Surrogate-model predictions for real and hypothetical materials:

Formula	Method	Remark	CBO (second layer − the first layer) [eV]
HgZnTe (43.75% Hg)/CdTe grown on ZnTe(110)	ML-HSE06 + SOC	this method failed a lab check	0.21
Si0.125Ge0.875/Si0.34375Ge0.65625 on Ge(110)	ML-HSE06 + SOC	this method failed a lab check	-0.05